Surrogate-model predictions

ordered zinc-blende In0.5Ga0.5As, F hopping between interstitial positions, 1+ charge state; estimated r2SCAN meta-GGA; migration barrier 1.01 eV
Ga2O3 (C2/m), Nb migration by the vacancy mechanism, β-phase, on Ga's site, paired with a vacancy of Ga, charge -1; ML-predicted HSE06 hybrid DFT; migration barrier 2.73 eV
GaP (gallium phosphide), pair made of Sb incorporated on the Ga sublattice and Nb incorporated on the Ga sublattice; estimated HSE06 hybrid DFT (remark: shallow levels aren't counted); transition level above valence band (+2/0) 1.28 eV
monoclinic hafnium oxide (P21/c), pair made of the Cr interstitial and Be incorporated on the Hf sublattice; ML-predicted HSE06 hybrid DFT (remark: shallow levels aren't counted); transition level above valence band (+3/+2) 0.29 eV
orthorhombic yttrium fluoride, vacancy-assisted diffusion of substitutional As on F sites, 1+ charge state; estimated r2SCAN meta-GGA; migration barrier 1.35 eV
alpha-tin monoxide (P4/nmm), pair made of Mo incorporated on the Sn sublattice and In incorporated on the Sn sublattice; ML-HSE06 hybrid DFT; binding energy (positive if they attract) (In_Sn(-1) + Mo_Sn(+1) → In_Sn–Mo_Sn(0)) 0.26 eV
theta-Al2O3 (C2/m), Br on O's site next to Si on Al's site; ML-estimated HSE06 hybrid DFT; binding energy (positive if they attract) (Br_O(+1) + Si_Al(-1) → Br_O–Si_Al(0)) 1.77 eV
c-boron nitride, pair made of Sc incorporated on the B sublattice and Hf incorporated on the B sublattice; ML-estimated HSE06 hybrid DFT; binding energy (positive if they attract) (Fermi level at mid-gap) 0.18 eV
4H-silicon carbide (P63mc), pair made of a C vacancy defect and antisite Si on the C sublattice; estimated HSE06 hybrid DFT; binding energy (positive if they attract) (Si_C(0) + v_C(0) → Si_C–v_C(0)) 1.21 eV
diamond-cubic carbon, Re hopping between interstitial positions, neutral charge state; ML-HSE06 hybrid DFT; migration barrier 3.54 eV
cubic boron arsenide, pair made of S incorporated on the As sublattice and Li incorporated on the B sublattice; estimated HSE06 hybrid DFT; binding energy (positive if they attract) (Li_B(-2) + S_As(+1) → Li_B–S_As(-1)) 2.05 eV
zircon-type hafnium silicate, pair made of P incorporated on the O sublattice and In incorporated on the Hf sublattice; ML-estimated HSE06 hybrid DFT (remark: shallow levels aren't counted); transition level below conduction band (+4/+2) 5.23 eV
wurtzite BeO (P63mc), In on Be's site next to W on Be's site; estimated HSE06 hybrid DFT (remark: shallow levels aren't counted); transition level above valence band (-1/-2) 8.11 eV
rhombohedral lithium tantalate, Fe hopping between interstitial positions, neutral charge state; estimated HSE06 hybrid DFT; migration barrier 0.84 eV
AlN (aluminum nitride), pair made of Y incorporated on the Al sublattice and Mo incorporated on the Al sublattice; ML-estimated HSE06 hybrid DFT (remark: shallow levels aren't counted); transition level above valence band (+1/0) 3.33 eV
β-silicon nitride, pair made of the Cr interstitial and Al incorporated on the Si sublattice; estimated HSE06 hybrid DFT; binding energy (positive if they attract) (Al_Si(-1) + Cr_i(+2) → Al_Si–Cr_i(+1)) 1.65 eV